This document contains no calculations or measurements, only machine-learned estimates of what each named method would give. Some random noise has been added.

For the Au_Si-Au_i complex in Si-I, the ML-predicted HSE06 E_bind (neutral defects, > 0 is attractive) is 1.0 eV.
Within ML-predicted r2SCAN, the work of separation for the Zn (0001)/Ta₂C (01-12) interface after the addition of chromium at a coverage of 1/4 ML (remark: not checked against measurements) comes to about 3.36 J/m2.
This section concerns the TiN (001)/CoSi (110) stack with 6.5 atoms of zirconium per square nanometre between the layers (remark: not checked against measurements), whose relaxed work of adhesion in ML-predicted r2SCAN is 1.7 J/m2.
The ML-predicted r2SCAN functional places the segregation energy (best interface site versus semiconductor bulk, negative values favour pile-up) for tungsten at an interstitial site at the Sc₅Si₃/Si (111) interface (remark: an idealized interface) at -3.1 eV.
In the ML-predicted r²SCAN+rVV10 description of a layer of Cd (0001) on a substrate of RhSi (001) with magnesium impurities at 2.7e14 cm⁻² sandwiched between them (remark: this method has passed no lab check, and failed one on pairs that react), the interfacial work of separation (both surfaces relaxed, impurity retained by the one that binds it more strongly) is about 1.61 J/m2.
Method: ML-predicted HSE06; property: trap binding energy (last interstitial only, all species neutral, positive if trapped); structure: a vacancy with one In on neighbouring lattice sites in diamond-cubic germanium (Fd-3m, #227) after capturing the Ag_i defect; value: 3.26 eV.
If ML-predicted r²SCAN+rVV10 is used for an overlayer of RuAl (110) on LaScO₃ (001) with 9.7e14 atoms/cm² of silicon at the buried interface (remark: this method failed a lab check: a work of adhesion's change between two substrates), the resulting work of separation (relaxed separated slabs minus the joined interface, per unit area, with the impurity on its preferred side) is 1.9 J/m2.
When interstitial oxygen at the plane of contact between ScZn and Si (100) (remark: an idealized interface) is treated with ML-predicted r2SCAN, the interface segregation energy (lowest-energy interface site minus semiconductor bulk site) is -1.7 eV.
According to ML-predicted r²SCAN+rVV10, the film-substrate work of separation (including relaxation, with the impurity remaining on the surface where it is more stable) for ZnO (10-10) coated with Pt (001), with 8.4e14 zirconium atoms per square centimetre at the boundary (remark: this method failed a lab check: a work of adhesion's change between two substrates) equals about 2.3 J/m2.
The table lists the ML-predicted HSE06 E_b (isolated defects minus complex) for neutral defects for a complex of a substitutional N impurity at the O site and a substitutional Ta impurity at the Zr site in monoclinic ZrO2 (P2_1/c) as about 3.3 eV.
System: the tantalum interstitial at the Si (100) face beneath a layer of TaSn₂ (remark: an idealized interface); functional: ML-predicted r2SCAN; segregation energy (minimum dopant energy over interface sites minus its energy within the semiconductor): -2.2 eV.
Note that the ML-predicted HSE06 complex binding energy for neutral pair from neutral constituents (positive if bound) for a vacancy–Na defect pair (v_O–Na_i) in alpha-quartz O2Si is 2.4 eV.
Method: ML-predicted HSE06; property: E_bind (positive means attraction) for neutral pair from neutral constituents; structure: the Pt-Au pair (Pt_i–Au_Ga) in zinc blende GaAs (F-43m, #216); value: 1.3 eV.
As for the Na_i defect bound to a vacancy decorated with two C on adjacent substitutional sites in Si (silicon) (remark: all defects neutral), the binding energy of the added interstitial with ML-predicted HSE06 comes out at 4.0 eV.
For Nb (110)/HfSi₂ (111) with nitrogen at a dose of 1.3e15 cm^-2 between film and substrate (remark: not checked against measurements), the ML-predicted r2SCAN relaxed separation energy per unit area is 1.23 J/m2.
